zinc chromium selenide (ZnCr2Se4) in No. 227; ML-r2SCAN and HSE06; static relative permittivity: 11